Compound & Symmetry & Functional & Result \\
\hline
SrPr2MgO5 & P-1 & ML-r²SCAN+U & vibrational free energy F_vib at T = 298 K 18 meV/atom \\
monoclinic Ti-Nb-Pd compound Ti3NbPd & #12 & ML-r2SCAN meta-GGA & Re(ε) at 633 nm -7 \\